Predictions of a model fitted to DFT (not calculations):

Task: estimate the ML-r2SCAN on a learned potential's paths result for H migration by the interstitial mechanism in C18H14N2O4S (P-1) (charge: 2, path: the easiest).
Answer: diffusion barrier 0.59 eV

Task: estimate the ML-DFT-r2SCAN result for the (100) facet of Ra₄Ir₃O₁₀ (P2₁/c).
Answer: surface energy per unit area 0.63 J/m²

Task: estimate the ML-DFT-r2SCAN result for Ni4SiB (Pnma).
Answer: unscreened plasma frequency 3.39 eV

Task: estimate the ML-r2SCAN+rVV10 with HSE06 band edges result for a film of CoAl(110) on LaScO₃(010) (orthorhombic perovskite type).
Answer: E_c − E_F at the interface 2.92 eV

Q: What does ML-r2SCAN+rVV10 give for glassy La–Al–Ti–O–N (28.5 at.% La, 9.4 at.% Al, 4.7 at.% Ti, 40.2 at.% O and 17.2 at.% N) (remark: a learned potential made the glass)?
A: The elastic modulus (E) is 86 GPa.

Task: estimate the ML-DFT-HSE06 result for Sr₆Sb₂AsP (P2₁/c).
Answer: predicted bandgap 1.49 eV

Q: What does ML-r2SCANh give for Rb₂Ba₄Nb₂IrW₂O₂₀ (P1) (remark: without LO-TO splitting)?
A: The top zone-centre optical mode is 963 cm-1.

Q: What does ML-DFT-r2SCAN give for glassy Al–O–N (42.3 at.% Al, 46.2 at.% O and 11.5 at.% N) (remark: a learned potential made the glass)?
A: The predicted E_g (with band tails) is 3.20 eV.

Task: estimate the ML-DFT-r2SCAN result for Co/Ge site exchange in Co₆Zn₅Ge (P2/m) (charge: 0).
Answer: defect formation energy E_form of a closely spaced antisite pair 0.01 eV

Q: What does ML-DFT-r2SCAN give for Na₃InH₆ (R3̄)?
A: The static k value is 7.8.

Q: What does ML-DFT-r2SCAN give for amorphous B58H12N16Zr14 at 1.718 g/cm³ (remark: a learned potential made the glass)?
A: The total dielectric constant (electronic + ionic) is 11.6.

Q: What does ML-r2SCAN+rVV10 with HSE06 band edges give for CaZn₂P₂(0001) [P3̄m1] with a SnO₂(110) [P4₂/mnm] overlayer?
A: The valence band offset of SnO₂ with respect to CaZn₂P₂ is -3.06 eV.

Task: estimate the ML-DFT-r2SCAN result for Ba₃MnTa₂O₉ (P1̄).
Answer: electron effective mass 1.41 m_0

Q: What does ML-DFT-HSE06 give for a Sc-on-Zn antisite defect (ScZn) in Sc₂MgZnTe₅ (Cmc2₁) (remark: further charges may be stable)?
A: The E(0/+1) - E_VBM is 1.15 eV.

Task: estimate the ML-r2SCAN with HSE06's shift result for glassy Si–La–Pb–O (18 at.% Si, 16.6 at.% La, 2.2 at.% Pb and 63.2 at.% O) (remark: a learned potential made the glass; this method failed a lab check).
Answer: predicted Tauc band gap 5.34 eV

Task: estimate the ML-DFT-r2SCAN result for a dilute Ga dopant in Zn (Fm3̄m).
Answer: heat of solution with respect to the pure elemental solute 0.18 eV